{"compound": "B6Mn2Pt3Y", "space_group": "C2", "method": "ML-DFT (r2SCAN)", "ρ_0λ product [×10⁻¹⁶ Ω m²]": 35}